Machine-learning estimates, not calculations

1. FeAl₆ (100) on top of ZnTe (110): ML-estimated r2SCAN+rVV10 (remark: this method failed a lab check: work of separation) separation work 0.98 J/m^2
2. ErMg (100) on top of Mg (10-10): ML-estimated r2SCAN+rVV10 separation work 1.69 J/m^2
3. film of Pt₃Sn (111) on fluorite-structured CdF₂ (111): ML-estimated r2SCAN+rVV10 (remark: this method failed a lab check: a work of adhesion's change between two substrates) ideal work of separation (W_sep) 0.72 J/m^2
4. PrB₆ (111) on top of Pd₂Ge (11-21): ML-estimated r2SCAN+rVV10 separation work 1.87 J/m^2
5. CoSn (10-10) on top of CrB₄ (100): ML-estimated r2SCAN+rVV10 separation work 3.53 J/m^2
6. Pd (100) on top of CaMg₂As₂ (10-11): ML-estimated r2SCAN+rVV10 (remark: this method failed a lab check: work of separation) separation work 2.03 J/m^2
7. HfH₂ (112) on top of TmIn₃ (100): ML-estimated r2SCAN+rVV10 separation work 2.13 J/m^2
8. film of Ti (0001) on rutile-structured IrO₂ (101): ML-estimated r2SCAN+rVV10 (remark: this method has passed no lab check, and failed one on pairs that react) ideal work of separation (W_sep) 7.01 J/m^2
9. Fm-3m BaO(100) on Cmc21 Rb2Se3(010): ML-estimated r2SCAN+rVV10 separation work 0.36 J/m^2
10. V₈N (110) on top of ZnSnSb₂ (110): ML-estimated r2SCAN+rVV10 (remark: this method failed a lab check: work of separation) separation work 3.02 J/m^2
11. P-62m TaN(10-11) on I4/mcm Hf2Ge(211): ML-estimated r2SCAN+rVV10 separation work 3.83 J/m^2
12. V₃S (100) on top of Ta₂Ni (110): ML-estimated r2SCAN+rVV10 separation work 4.56 J/m^2
13. Re (0001) on top of Sr₃SnO (100): ML-estimated r2SCAN+rVV10 separation work 2.11 J/m^2
14. Pnma Ru4Si3(001) on P6/mmm TiB2(0001): ML-estimated r2SCAN+rVV10 separation work 5.54 J/m^2
15. CoGa₃ (001) on top of ZnSe₂ (110): ML-estimated r2SCAN+rVV10 (remark: this method failed a lab check: work of separation) separation work 1.92 J/m^2
16. Sr₃SnO (100) on top of B₆O (01-12): ML-estimated r2SCAN+rVV10 (remark: this method failed a lab check: work of separation) separation work 2.43 J/m^2
17. Im-3m Ta(110) on C2/c LaNbO4(110): ML-estimated r2SCAN+rVV10 (remark: this method failed a lab check: work of separation) separation work 1.32 J/m^2
18. RuAl (110) on top of NdMg₂ (110): ML-estimated r2SCAN+rVV10 separation work 3.13 J/m^2
19. InGaO₃ (0001) on top of AgInS₂ (101): ML-estimated r2SCAN+rVV10 separation work 0.85 J/m^2
20. Bi₂GeTe₄ (0001) on top of BaZnO₂ (0001): ML-estimated r2SCAN+rVV10 separation work 0.35 J/m^2
21. Im-3m W(111) on R-3m KLaO2(0001): ML-estimated r2SCAN+rVV10 (remark: this method failed a lab check: work of separation) separation work 0.42 J/m^2
22. HfSi₂ (001) on top of Mo₅Ge₃ (101): ML-estimated r2SCAN+rVV10 separation work 3.31 J/m^2
23. P42/mnm RuO2(110) on C2/c Ta2O5(111): ML-estimated r2SCAN+rVV10 (remark: this method failed a lab check: work of separation) separation work 0.92 J/m^2
24. CaAg (010) on top of PdCoO₂ (0001): ML-estimated r2SCAN+rVV10 separation work 4.08 J/m^2